crystal, theory, remark, electron barrier height [eV]
monolayer WSi2N4 on IrO2(110), ML-r2SCAN+rVV10 with HSE06 band edges, this method failed a lab check, 2.16